Task: estimate the ML-r2SCAN meta-GGA result for orthorhombic Al4Ru3V2W2Y4 in Cmcm, #63.
Answer: Pugh ratio (K/G) 2.20